ML-DFT (r2SCAN) gives the Pd_Mn + Mn_Pd antisite pair in Mn2Pd in I4/mmm, No. 139 (charge: 0) an energy cost of swapping two nearby atoms of 0.52 eV.
ML-r2SCAN+rVV10 gives the 1L-HfSe2/TaN(110) interface an unrelaxed work of separation W_sep of 1.58 J/m2.